Surrogate-model predictions

At the ML-predicted r2SCAN+rVV10 level, α-CaF2(110) covered by cubic CoSi(110) (remark: this method failed a lab check: work of separation) shows a work of interfacial separation of 0.5 J/m^2.

At the ML-predicted r2SCAN+rVV10 level, trigonal HfS2(0001) covered by monoclinic Pd7Se2(100) (remark: this method failed a lab check: work of separation) shows a work of interfacial separation of 0.8 J/m^2.

According to ML-predicted r2SCAN+rVV10, tetragonal K2PtCl4(001) covered by anti-K2NiF4-type Ca4Bi2O(001) has a work of interfacial separation of 0.4 J/m^2.

According to ML-predicted r2SCAN+rVV10, B3 AlSb(110) covered by hexagonal Zr(10-10) (remark: this method failed a lab check: work of separation) has a work of interfacial separation of 2.4 J/m^2.

According to ML-predicted r2SCAN+rVV10, cubic V3Ge(110) covered by fluorite-type PtIn2(110) has a work of interfacial separation of 3.3 J/m^2.

According to ML-predicted r2SCAN+rVV10, B1 LiF(100) covered by cubic ZnGa2O4(100) has a work of interfacial separation of 0.5 J/m^2.

According to ML-predicted r2SCAN+rVV10, the V2C(111) (ζ-Fe2N structure)/Au(001) interface (remark: this method has passed no lab check, and failed one on pairs that react) has a work of separation (WoS) of 3.2 J/m^2.

According to ML-predicted r2SCAN+rVV10, Cu(111) on B-ended TiB2(0001) (aluminium diboride structure) (remark: this method has passed no lab check, and failed one on pairs that react) has a work of separation (WoS) of 4.1 J/m^2.

At the ML-predicted r2SCAN+rVV10 level, tetragonal Si3Ge(112) [diamond structure (110)] covered by half-Heusler HoNiSb(110) shows a work of interfacial separation of 2.1 J/m^2.

According to ML-predicted r2SCAN+rVV10, tetragonal HgCdTe2(100) [zincblende (110)] covered by monoclinic HfTe3(001) (remark: this method failed a lab check: work of separation) has a work of interfacial separation of 0.2 J/m^2.

According to ML-predicted r2SCAN+rVV10, cubic GaN(110) covered by lorándite TlAsS2(001) has a work of interfacial separation of 0.7 J/m^2.

According to ML-predicted r2SCAN+rVV10, Cmc21 MoP2(010) on Cmc21 Al4CO4(110) (remark: this method failed a lab check: work of separation) has a work of interfacial separation of 0.9 J/m^2.